Q: What does ML-r²SCAN on a learned potential's paths give for V_Bi migration in tetragonal bismuth tantalate (P4/mmm, no. 123) (ion charge: 3, path: the easiest)?
A: The migration barrier is 2.65 eV.

Q: What does ML-r²SCAN on a learned potential's paths give for V_Zn migration in tetragonal PbZn2O4 (P4122, no. 91) (ion charge: 2, path: the easiest)?
A: The migration barrier is 0.49 eV.